Values estimated by a neural network for known or invented materials:

We ran ML-r²SCAN shifted to the HSE06 gap on K2Sr2Te3O12 in P213 and found that its maximum theoretical PV efficiency for a 0.5-micrometer-thick absorber (direct absorption only) is 0.0 %.